Estimates, from a fitted model

Columns: ML-estimated volume modulus [GPa]; ML-estimated mean atomic volume [Å³]; ML-estimated melting point [K]; ML-estimated Young's modulus [GPa]
Dy1.97Bi0.03Ir2O7: 206 11.9 2000 203
Hg0.93Cd0.07Te: 43.5 34 897 37.3
Zn2AsH2CO7: 63 10.6 910 72
hafnium monophosphide (HfP): 157 17.7 2583 208
LaVAsO0.95F0.05: 93 17.8 1940 117
GaVFeCo: 193 12.0 1583 233
Sr(HS)2: 20.8 20 812 26.7
Ni4Ta2O9: 189 10.5 2090 218